{"formula": "amorphous Ge31As14Ga9Se46", "xc": "ML-r²SCAN+D3", "remark": "a learned potential made the glass", "formation energy [eV/atom]": -0.17}
{"formula": "Ca2Ga18Mn", "sg": "P4/mmm", "xc": "ML-DFT-r2SCAN", "formation energy [eV/atom]": -0.17}